According to ML-r2SCAN, the Ge(110)/NiAs₂ interface has an areal energy density of the interface of 0.9 J/m^2. At the ML-r2SCAN level, the Ge(110)/LaGe interface shows an areal energy density of the interface of 0.4 J/m^2. At the ML-r2SCAN level, the GaAs(100)/Ti₃Pd₅ interface shows an areal energy density of the interface of 0.4 J/m^2. At the ML-r2SCAN level, the Cd₂SeTe(001)/Ti interface shows an areal energy density of the interface of -0.6 J/m^2. According to ML-r2SCAN, the GaN(000-1)/ZrGe interface has an areal energy density of the interface of 0.9 J/m^2. At the ML-r2SCAN level, the InGaAs₂(110)/AuCu₃ interface shows an areal energy density of the interface of 0.8 J/m^2. According to ML-r2SCAN, the InAlP₂(001)/ZrSi interface has an areal energy density of the interface of 0.3 J/m^2. According to ML-r2SCAN, the 3C-SiC(110)/Ni₃B interface has an areal energy density of the interface of 1.9 J/m^2. According to ML-r2SCAN, the SiGe(100)/Ti₂AlC interface has an areal energy density of the interface of 0.0 J/m^2. According to ML-r2SCAN, the CdTe(110)/In interface has an areal energy density of the interface of 0.1 J/m^2. According to ML-r2SCAN, the CdS(0001)/ErAs interface has an areal energy density of the interface of -0.9 J/m^2. At the ML-r2SCAN level, the InAlAs₂(001)/Ni₂In₃ interface shows an areal energy density of the interface of 0.9 J/m^2.